Approximate values from a learned model for real and hypothetical materials (not simulated directly).

With ML-r²SCAN, we obtain for CsBi(CO₃)₂ (#15) a density ρ of 4.7 g/cm3.